Neural-network predictions for possibly hypothetical materials (not simulated directly)

| compound | symmetry | functional | remark | result |
|---|---|---|---|---|
| Zn3Ca2Ba | P4/mmm, #123 | ML-r2SCAN | - | incompressibility 30.7 GPa |
| H-terminated diamond (100)–Ti3Pt5 interface | - | ML-r2SCAN with HSE06 band edges | this method failed a lab check | n-type Schottky barrier height 4.80 eV |
| amorphous C75Si19N6 at 2.298 g/cm³ | - | ML-r2SCAN+rVV10 | a learned potential made the glass | modulus of elasticity 205 GPa |
| Li2CaTa2O7 | I4/mmm | ML-r2SCAN | - | estimated bandgap 2.74 eV |